Calculated results with some random noise added

At the approximate HSE06 level, the Mg–H complex (Mg_{Al}–Hᵢ) in AlN (aluminium nitride) shows an E_bind (Mg_{Al}× + Hᵢ• -> (Mg_{Al}-Hᵢ)•, energy cost of separating the pair) of 0.74 eV.
At the approximate HSE06 level, Be on Ga's site next to a vacancy of Ga in wurtzite GaN [P63mc] (remark: Be_Ga–v_Ga(0) can rearrange into a lower defect; Be_Ga–v_Ga can rearrange into a lower defect) shows an E_bind (neutral pair from neutral constituents, energy cost of separating the pair) of 0.69 eV.
According to approximate HSE06, the Al–Si complex (Al_{La}–Si_{La}) in hexagonal lanthanum(III) oxide has an E_bind (Al_{La}× + Si_{La}′ -> (Al_{La}-Si_{La})′, energy cost of separating the pair) of 0.24 eV.
According to approximate HSE06, F on O's site next to P on Si's site in alpha-quartz SiO2 [P3221] has an E_bind (F_{O}′ + P_{Si}′ -> (F_{O}-P_{Si})′′, energy cost of separating the pair) of 0.14 eV.
According to approximate HSE06, the La–Y complex (La_{Ca}–Y_{Ca}) in cubic calcium difluoride (remark: the host may rearrange around La_Ca–Y_Ca(0)) has an E_bind (neutral pair from neutral constituents, energy cost of separating the pair) of 1.49 eV.
At the approximate HSE06 level, the Cl–vacancy complex (Cl_{C}–V_{C}) in 4H-carborundum [P6₃mc] (remark: Cl_C–v_C(+1) has rearranged away from the named sites; Cl_C–v_C(0) has rearranged away from the named sites) shows a (+/0) level relative to the valence band maximum of 2.07 eV.
According to approximate HSE06, the S–Sn complex (S_{O}–Sn_{Hf}) in monoclinic hafnium dioxide (remark: S_O–Sn_Hf(+8) has rearranged away from the named sites; the host may rearrange around S_O–Sn_Hf(+8); S_O–Sn_Hf(+8) may not be converged; the host may rearrange around S_O–Sn_Hf(+6); S_O–Sn_Hf(+6) may not be converged; a level of S_O–Sn_Hf may be missing) has a (8+/6+) level relative to the valence band maximum of 0.46 eV.
According to approximate HSE06, the vacancy–H complex (V_{Zr}–Hᵢ) in HfZrO₄ (hafnium zirconate) [Pc] (ordered alloy phase) (remark: the host may rearrange around v_Zr–H_i(+2); a lower state of v_Zr–H_i(+2) may be missing; the host may rearrange around v_Zr–H_i(+1)) has a (2+/+) level relative to the valence band maximum of 0.69 eV.
At the approximate HSE06 level, Nb on Sn's site next to Zn on Sn's site in rutile SnO2 [P42/mnm] shows an E_bind (neutral pair from neutral constituents, energy cost of separating the pair) of 2.99 eV.
At the approximate HSE06 level, the F–H complex (F_{O}–Hᵢ) in HfSiO₄ (hafnium(IV) silicate) [I4₁/amd] shows a (2+/0) level relative to the valence band maximum of 4.1 eV.
At the approximate HSE06 level, the Al–Zr complex (Al_{Y}–Zr_{Y}) in cubic yttrium(III) oxide [Ia3̄] shows an E_bind (Al_{Y}• + Zr_{Y}• -> (Al_{Y}-Zr_{Y})••, energy cost of separating the pair) of 0.56 eV.
At the approximate HSE06 level, the N–H complex (N_{C}–Hᵢ) in diamond (carbon) shows a (+/0) level relative to the valence band maximum of 0.55 eV.
At the approximate HSE06 level, a vacancy of N next to interstitial H in BN [F-43m] (remark: v_N–H_i can rearrange into a lower defect; v_N can rearrange into a lower defect) shows an E_bind (neutral pair from neutral constituents, energy cost of separating the pair) of 5.11 eV.
At the approximate HSE06 level, the Ca–vacancy complex (Ca_{Ga}–V_{Ga}) in beta-gallia [C2/m] (remark: Ca_Ga–v_Ga(0) can rearrange into a lower defect; Ca_Ga–v_Ga can rearrange into a lower defect) shows a (0/-) level relative to the valence band maximum of 1.72 eV.
According to approximate HSE06, the B–C complex (B_{Si}–C_{N}) in sinoite (disilicon dinitride oxide) (remark: B_Si–C_N can rearrange into a lower defect) has an E_bind (Fermi level at the conduction band minimum, energy cost of separating the pair) of -1.22 eV.
At the approximate HSE06 level, the Ti–vacancy complex (Ti_{Mg}–V_{O}) in MgO (magnesium monoxide) shows an E_bind (Ti_{Mg}× + V_{O}× -> (Ti_{Mg}-V_{O})×, energy cost of separating the pair) of 0.78 eV.
At the approximate HSE06 level, the O–Zn complex (O_{As}–Zn_{Ga}) in GaAs (gallium monoarsenide) (remark: the host may rearrange around O_As–Zn_Ga(-2); at or just beyond a band edge in HSE06) shows a (0/2-) level's depth below the conduction band minimum of -0.2 eV.
At the approximate HSE06 level, Ge-site Y (Y_{Ge}) in alpha-quartz germanium oxide [P3₁21] (remark: Y_Ge can rearrange into a lower defect; the host may rearrange around Y_Ge(+1)) shows a (+/0) level relative to the valence band maximum of 0.44 eV.
At the approximate HSE06 level, N on P's site next to O on P's site in zinc-blende InP [F-43m] shows an E_bind (N_{P}× + O_{P}• -> (N_{P}-O_{P})•, energy cost of separating the pair) of 0.12 eV.
At the approximate r²SCAN level, migration of the Nb_{Co}–V_{Co} pair in fluorite-type cobalt disilicide [Fm3̄m] shows a three-dimensional migration energy of 2.8 eV.
According to approximate HSE06, the Ti–H complex (Ti_{Mo}–Hᵢ) in 2H-molybdenum(IV) sulfide [P6₃/mmc] has an E_bind (neutral pair from neutral constituents, energy cost of separating the pair) of 1.57 eV.
At the approximate HSE06 level, W vacancy in 2H-WSe2 [P63/mmc] shows a (-/2-) level relative to the valence band maximum of 0.72 eV.
According to approximate HSE06, the Ge–O complex (Ge_{Si}–Oᵢ) in β-trisilicon tetranitride [P6₃/m] has an E_bind (neutral pair from neutral constituents, energy cost of separating the pair) of -0.08 eV.
At the approximate HSE06 level, the C–vacancy complex (C_{O}–V_{O}) in corundum (aluminium oxide) (remark: the host may rearrange around C_O–v_O(+8); C_O–v_O(+8) may not be converged; C_O–v_O(+6) can rearrange into a lower defect; the host may rearrange around C_O–v_O(+6); C_O–v_O(+6) may not be converged) shows a (8+/6+) level relative to the valence band maximum of 0.13 eV.
At the approximate HSE06 level, the Ga–Zn complex (Ga_{In}–Zn_{In}) in bixbyite indium sesquioxide [Ia3̄] shows an E_bind (Fermi level in the middle of the gap, energy cost of separating the pair) of 0.14 eV.
According to approximate r²SCAN, S interstitial migration in garnet Y₃Al₅O₁₂ [Ia3̄d] (charge state -2) (remark: r2SCAN's barrier changed by +0.52 eV from the smaller supercell to the larger, so it may not be converged in the cell's size; In r2SCAN a form with the displaced host atom further from the guest, or the host further rearranged, lies up to 0.4 eV below the lowest compact form) has an energy barrier for migration along [1 1̄ 1̄] of 2.39 eV.
At the approximate HSE06 level, the Te–H complex (Te_{P}–Hᵢ) in GaP (gallium monophosphide) (remark: Te_P–H_i(+2) is lower with its parts further apart) shows an E_bind (Te_{P}• + Hᵢ• -> (Te_{P}-Hᵢ)••, energy cost of separating the pair) of -0.39 eV.
At the approximate r²SCAN level, Al interstitial migration in orthorhombic yttrium(III) fluoride [Pnma] (charge state +3) shows an energy barrier for migration along [0 1 0] of 1.89 eV.
According to approximate HSE06, the Al–Mg complex (Al_{Zr}–Mg_{Zr}) in monoclinic zirconium oxide (remark: the host may rearrange around Al_Zr–Mg_Zr(0); the host may rearrange around Al_Zr–Mg_Zr(-1)) has a (0/-) level relative to the valence band maximum of 1 eV.
At the approximate HSE06 level, the Al–H complex (Al_{Si}–Hᵢ) in zircon-type ZrSiO₄ shows an E_bind (Al_{Si}× + Hᵢ• -> (Al_{Si}-Hᵢ)•, energy cost of separating the pair) of 0.12 eV.
At the approximate r²SCAN level, Li interstitial migration in zinc-blende boron monoarsenide [F4̄3m] (charge state +1) shows a three-dimensional migration energy of 1.33 eV.
According to approximate HSE06, the vacancy–H complex (V_{O}–Hᵢ) in rhombohedral perovskite lanthanum aluminum oxide (remark: the atom fills the vacancy) has an E_bind (Fermi level in the middle of the gap, energy cost of separating the pair) of 2.12 eV.